Estimates, from a fitted model

For each compound: ML-estimated enthalpy of formation [eV/atom]; ML-estimated highest phonon frequency [cm^-1]; ML-estimated linear thermal expansion coefficient [10⁻⁶/K]
H4MnO4P = -1.55 3307 18.1
BeO2Sr = -3.11 908 10.8
BiSI0.14Cl0.86 = -0.66 311 20.6
Ba2BF7 = -3.85 1007 20.8
Ag3CsTe2 = -0.47 151 28.7
B2Se3 = -0.23 903 17.3
N3O2Sr2 = -1.52 1889 18.9
copper selenate = -0.82 937 12.8
Gd2SSe2 = -2.23 266 12.2
NdLu3Mg3Cu12Ru2 = -0.22 289 14.9
sodium aurate (Pbca, orthorhombic) = -0.88 595 20.3
SrTiCl6 = -2.14 364 22.1
Br6CeCs2Na = -2.16 186 29.0
Pt5V3 = -0.38 232 9.7
Br2O6Sr = -0.82 827 33.6
BaPdF6 = -2.55 591 18.9
dihafnium nitride = -1.39 514 6.6
HoAs2 = -1.05 227 12.4
NaSr2GaI4Br4 = -1.66 243 29.2
F2IK = -1.95 391 38.8
Nb5W3 = -0.05 259 6.5
AsPt3 = -0.24 224 11.1
GeIr3Mn2 = -0.36 270 8.6
BiEr2 = -0.77 144 13.0